Estimated by a model fitted to DFT

ML-r2SCAN+rVV10 gives a cubic ScAl3(100)/Pu2C3-type Y2C3(100) stack an ideal work of separation of 2.19 J/m².

ML-r2SCAN+rVV10 gives P63/mmc Ta3AlC2(0001) on P63/mmc PtSb(10-10) an ideal work of separation of 3.07 J/m².